Machine-learning estimates (not first-principles results).

ML-r2SCAN meta-GGA run on MnIr36As23 (space group R3) finished: largest local moment = 4.0 μ_B
ML-r2SCAN meta-GGA run on Ba2CoO2P2Zn2 (space group I4/mmm) finished: largest local moment = 1.68 μ_B